ML-r2SCAN gives Zr5O4N (space group C2/m) a permittivity at 633 nm (ε2) of 15.6.
ML-r2SCAN gives AgLaSnS4 (space group Imma) a widest phonon gap of 8 cm-1.
ML-r2SCAN gives Y2ScAl18Ni3 (space group R3m) a resistivity times mean free path along worst axis of 28.7 ×10⁻¹⁶ Ω m².
ML-r2SCAN gives Ca5N2Se2 (space group P2/c) an electron Frohlich coupling of 1.26.
ML-r2SCAN gives Au5Ge2V2 (space group C2/m) a reflectance (650 nm) of 58.6 %.
ML-r2SCAN+U gives TlSn2F11 (space group Ibam) a gap slope with pressure of 63 meV/GPa.
ML-r2SCAN gives Sc2AgPt2 (space group P4/mbm) a mean interband ε2 from 800 to 2500 nm of 40.3.
ML-r2SCAN + spin-orbit coupling predicts that Rb8H16SeS7Cl8 (space group P-4m2) has a conduction spin splitting of 0.0 meV.
ML-r2SCAN+U gives RaCu2O3 (space group Cmmm) a predicted least direct gap slope with log volume of -0.50 eV.
ML-r2SCAN+rVV10 shifted to the HSE06 gap gives Se15H12IBr2N3O3 (space group P-1) an onset of direct absorption at 1 per μm of 2.35 eV.
ML-r2SCAN gives BaNb3Ir4 (space group P4/mmm) an elastic constant (C66) of 71.2 GPa.
ML-r2SCAN+rVV10 predicts that LaSb7Se3O10 (space group P21/m) has a hole density of states mass of 2.60 m_e.
ML-r2SCAN+rVV10 predicts that Li6Fe(SO4)4 (space group P21/c) has a net magnetic moment of 0.103 μB/atom.
ML-r2SCAN+rVV10 predicts that La3V3Ga2 (space group Cmcm) has a volume of 23.2 Å³/atom.
ML-r2SCAN+rVV10 predicts that Tl7O3Se (space group Cm) has a highest plasma frequency of 1.75 eV.
ML-r2SCAN+rVV10 predicts that Pb4TeBr6 (space group Cm) has a volume of 33.5 Å³/atom.